Surrogate-model predictions (not calculations):

[ML-r2SCAN + spin-orbit coupling] C6H16Cl2N12O in I-42m: VB spin splitting = 0.02 meV
[ML-r2SCAN+rVV10] amorphous As47Cu31Al22 oxide (remark: a learned potential made the glass): average bond length = 1.865 angstrom
[ML-r2SCAN+U] Co2F7 in C2/m: energy separation to the next valence band of the same spin = 0.052 eV
[ML-r²SCAN] Ca2Fe2Cu3Pt2 in C2/m: visible light transmission (VLT) through a 10 nm film = 27.5 %
[ML-r²SCAN] YFe2B6 in Immm: resistivity–mean free path product along the worst axis = 45.5 ×10⁻¹⁶ Ω m²
[ML-r²SCAN] Ca2IrAl in P2_1/m: ρ0 × λ = 20.9 ×10⁻¹⁶ Ω m²
[ML-r²SCAN] RbAgTiF6 in P312: c-axis electron effective mass = 37 m_0
[ML-r2SCAN+rVV10] Tl3IClF in P2_1/m: predicted minimum direct band gap with spin-orbit coupling = 2.51 eV
[ML-r2SCAN+rVV10] CoSbTe3 in R-3: Debye temperature θD from the average phonon frequency = 244 K
[ML-r2SCAN+U shifted to the HSE06 gap] Fe3Al7O13Cl in R3c: Abbe number = 45.6
[ML-r²SCAN] Pd4Cu4Zn in R3m: C_abs/V of a small sphere in water (400–700 nm) = 19.8 μm²/μm³
[ML-r²SCAN] Li4TiSe4 in I-42m, at 300 K: thermal-conductivity-weighted median phonon group velocity = 1.82 km s⁻¹